Predictions of a model fitted to DFT for known or invented materials

ZnTe$_{0.875}$S$_{0.125}$/Al$_{0.5}$Ga$_{0.5}$As$_{0.375}$Sb$_{0.625}$ heterojunction, coherently strained to (001)-oriented InP$_{0.75}$Sb$_{0.25}$
functional: ML-HSE06 + SOC
remark: this method failed a lab check
conduction-band edge of Al$_{0.5}$Ga$_{0.5}$As$_{0.375}$Sb$_{0.625}$ above that of ZnS$_{0.125}$Te$_{0.875}$: -0.2 eV

kappa-Hf$_9$Mo$_4$S
functional: ML-r2SCAN meta-GGA
ħω_p: 1.8 eV